Crystal	Space group	Theory	Refractive index at 589 nm
triclinic Cs6Fr6H5I7	P1, #1	ML-r²SCAN+rVV10 shifted to the HSE06 gap	1.77